Estimates, from a fitted model

For each compound: ML-estimated bandgap [eV]; ML-estimated mean atomic volume [Å³]; ML-estimated Debye temperature [K]
Cs2Ca2(SeO4)3 4.9 17.7 262
AgInGeSe4 (space group Pnma) 1.6 26 188
Cu2Zn0.6Cd0.4SnS4 1.4 21 290
ordered CdSe0.5Te0.5 1.4 30 169
RbEu2AsS7 (space group C2/c) 1.6 25 205
K2Zn6Cu2PbO11 2.1 13.4 347
Bi2Te2.96Se0.04 0.18 34 161
Ca0.9Sm0.1TiO3 3.3 11.3 626
LiB2NbO6 (space group P2_1/c) 4.1 9.9 564
Ca3AsC 1.1 23 366
NdP2BiO8 4.4 13.1 389
CaLa2Ti2.94V0.06O10 3.2 12.3 519
AlSb0.75P0.25O4 4.8 12.6 527
Al0.1Ga0.9P 2.3 20 443
Na0.1Ag0.9Br 2.4 25 139
Tb4AlAsS9 2.3 21 294
Cs2Gd4Ag4S9 2.3 25 219
KSmGeS4 3.1 26 224
Sm6Ta2P2PbO20 4.1 13.5 389
Tl0.95Na0.05Se 0.9 28 131
KSb0.8N0.2 0.9 35 158
LiSb(SnS3)2 1.8 23 239
ZnGeP1.25As0.75 1.8 21 379
Cu3PS0.7Se3.3 1.5 20 269